crystal  symmetry  theory  ρλ [×10⁻¹⁶ Ω m²]
Ba₂TaSe₄  No. 11  ML-r²SCAN+rVV10  146
Al₂Cu₆Ni₂₁Se₃  No. 47  ML-r2SCAN  17.6